Estimated by a model fitted to DFT

{"formula": "P-3m1 PtTe2(0001) on P-6m2 NbN(10-11)", "xc": "ML-predicted r2SCAN+rVV10", "work of separation per unit area [J m⁻²]": 2}
{"formula": "A15 Nb₃Te (100)/fcc Pd (100) junction", "xc": "ML-predicted r2SCAN+rVV10", "work of separation per unit area [J m⁻²]": 4.4}
{"formula": "C15 ZrW₂ (110)/rhombohedral Y₂C (0001) junction", "xc": "ML-predicted r2SCAN+rVV10", "work of separation per unit area [J m⁻²]": 2.7}
{"formula": "Heusler Co₂FeSi (111)/orthorhombic CaAg (010) junction", "xc": "ML-predicted r2SCAN+rVV10", "work of separation per unit area [J m⁻²]": 2.5}
{"formula": "hexagonal HfB₂ (0001)/hexagonal CdSe (0001)B junction", "xc": "ML-predicted r2SCAN+rVV10", "remark": "this method failed a lab check: work of separation", "work of separation per unit area [J m⁻²]": 3.1}
{"formula": "Fm-3m PtIn2(110) on Ibam Ba2ZnAs2(010)", "xc": "ML-predicted r2SCAN+rVV10", "remark": "this method failed a lab check: work of separation", "work of separation per unit area [J m⁻²]": 0.9}
{"formula": "cubic ZnGa₂O₄ (110)/orthorhombic GeS (001) junction", "xc": "ML-predicted r2SCAN+rVV10", "work of separation per unit area [J m⁻²]": 0.7}
{"formula": "wurtz-stannite Cu₂HgSiSe₄ (010)/tetragonal Bi₂O₂Se (101) junction", "xc": "ML-predicted r2SCAN+rVV10", "work of separation per unit area [J m⁻²]": 0.4}
{"formula": "fcc Co (110)/cubic ZnSe (110) junction", "xc": "ML-predicted r2SCAN+rVV10", "remark": "this method failed a lab check: work of separation", "work of separation per unit area [J m⁻²]": 1.6}
{"formula": "cubic GaP (110)/tetragonal ZnGeP₂ (101) junction", "xc": "ML-predicted r2SCAN+rVV10", "work of separation per unit area [J m⁻²]": 1}
{"formula": "hexagonal Ti₅Si₃ (10-11)/cubic YB₁₂ (110) junction", "xc": "ML-predicted r2SCAN+rVV10", "work of separation per unit area [J m⁻²]": 4.5}
{"formula": "cubic SrO (100)/orthorhombic SrHfO₃ (010) junction", "xc": "ML-predicted r2SCAN+rVV10", "work of separation per unit area [J m⁻²]": 1.2}
{"formula": "rock-salt ThSe (100)/hexagonal CrSb (10-10) junction", "xc": "ML-predicted r2SCAN+rVV10", "work of separation per unit area [J m⁻²]": 1.4}
{"formula": "tetragonal ThOSe (001)/tetragonal La₂O₂Te (102) junction", "xc": "ML-predicted r2SCAN+rVV10", "work of separation per unit area [J m⁻²]": 0.6}
{"formula": "hexagonal TaSi₂ (10-10)/ε-Cu₁₅Si₄ (110) junction", "xc": "ML-predicted r2SCAN+rVV10", "work of separation per unit area [J m⁻²]": 3.8}
{"formula": "trigonal Sc₂C (0001)/fcc Pt (100) junction", "xc": "ML-predicted r2SCAN+rVV10", "work of separation per unit area [J m⁻²]": 5.7}
{"formula": "CsCl-type LiTl (110)/cubic YPt₃ (100) junction", "xc": "ML-predicted r2SCAN+rVV10", "work of separation per unit area [J m⁻²]": 3}
{"formula": "fcc Cu (100)/L12 ThRh₃ (100) junction", "xc": "ML-predicted r2SCAN+rVV10", "work of separation per unit area [J m⁻²]": 4}
{"formula": "Re(0001) on Nb-ended NbB2(0001) (aluminium diboride structure)", "xc": "ML-predicted r2SCAN+rVV10", "remark": "this method has passed no lab check, and failed one on pairs that react", "interface separation energy [J m⁻²]": 5.6}
{"formula": "cubic YP (100)/tetragonal Ba₂Nb₅O₉ (001) junction", "xc": "ML-predicted r2SCAN+rVV10", "work of separation per unit area [J m⁻²]": 1.7}
{"formula": "B2 HoMg (100)/cubic Si (110) junction", "xc": "ML-predicted r2SCAN+rVV10", "remark": "this method failed a lab check: work of separation", "work of separation per unit area [J m⁻²]": 3.2}
{"formula": "hexagonal Re (0001)/tetragonal TiAl₃ (101) junction", "xc": "ML-predicted r2SCAN+rVV10", "work of separation per unit area [J m⁻²]": 4.3}
{"formula": "β-KBiS₂ (10-14)/tetragonal MgH₂ (101) junction", "xc": "ML-predicted r2SCAN+rVV10", "work of separation per unit area [J m⁻²]": 0.6}
{"formula": "cubic Ti₂C (100)/orthorhombic V₃B₄ (001) junction", "xc": "ML-predicted r2SCAN+rVV10", "work of separation per unit area [J m⁻²]": 6.2}